Machine-learning estimates, not calculations

crystal & symmetry & case & method & result \\
\hline
monoclinic HfZrO$_4$ & No. 7 & substitutional lanthanum impurity at the hafnium site neighboring a substitutional germanium impurity at the zirconium site, an ordered alloy & ML-estimated DFT-HSE06 & binding energy (positive if bound) for neutral pair from neutral constituents 0.67 eV \\
β-Ga$_2$O$_3$ & - & interstitial sodium neighboring interstitial beryllium & estimated DFT-HSE06 & binding energy (positive if bound) for neutral pair from neutral constituents 0.26 eV \\
monoclinic HfO2 & P21/c & Lu on Hf's site next to Na on Hf's site & estimated DFT-HSE06 & binding energy (positive if bound) for (Lu$_\text{Hf}$-Na$_\text{Hf}$) (q = +1) from Lu$_\text{Hf}$ (q = 0) + Na$_\text{Hf}$ (q = +1) 0.65 eV \\
cubic diamond (C) & - & substitutional sulfur dopant neighboring a substitutional indium dopant & estimated DFT-HSE06 & binding energy (positive if bound) for (In$_\text{C}$-S$_\text{C}$) (q = 0) from In$_\text{C}$ (q = -1) + S$_\text{C}$ (q = +1) 1.4 eV \\
α-Al2O3 & R-3c & Hf on Al's site next to W on Al's site & ML-predicted DFT-HSE06 & binding energy (positive if bound) for (Hf$_\text{Al}$-W$_\text{Al}$) (q = -3) from Hf$_\text{Al}$ (q = -1) + W$_\text{Al}$ (q = -2) 1.75 eV \\
wurtzite GaN & - & substitutional selenium impurity at the nitrogen site neighboring a substitutional indium impurity at the gallium site & estimated DFT-HSE06 & binding energy (positive if bound) for (In$_\text{Ga}$-Se$_\text{N}$) (q = +1) from In$_\text{Ga}$ (q = 0) + Se$_\text{N}$ (q = +1) -0.19 eV \\
3C-SiC & - & substitutional gallium impurity at the silicon site neighboring antisite carbon on the silicon sublattice & ML-DFT-HSE06 & binding energy (positive if bound) for (C$_\text{Si}$-Ga$_\text{Si}$) (q = 0) from C$_\text{Si}$ (q = 0) + Ga$_\text{Si}$ (q = 0) 0.25 eV \\
α-quartz SiO2 & P3221 & As on O's site next to As on Si's site & ML-DFT-HSE06 & binding energy (positive if bound) for neutral pair from neutral constituents 3.78 eV \\